## monoclinic Sr3Pd4Ga2 (C2/m)
ML-r2SCAN meta-GGA results
Debye temperature: 213 K

## orthorhombic PtNi2Al6 (Immm)
ML-r2SCAN meta-GGA results
Debye temperature: 419 K

## cubic Hf4C3O (Pm-3m)
ML-r2SCAN meta-GGA results
Debye temperature: 544 K

## monoclinic In4B3Pd5Rh6 (Cm)
ML-r2SCAN meta-GGA results
Debye temperature: 338 K

## MgZn6Cd6Hg2S15 (P-1)
ML-r2SCAN meta-GGA results
Debye temperature: 254 K

## TmLuGe2O7 (P-1)
ML-r2SCAN meta-GGA results
Debye temperature: 408 K

## monoclinic Cu2As4Se3Cl2 (P21/m)
ML-r²SCAN+rVV10 results
Debye temperature: 185 K

## monoclinic Cr2Bi4S3Cl2 (P21/m)
ML-r²SCAN+rVV10 results
Debye temperature: 151 K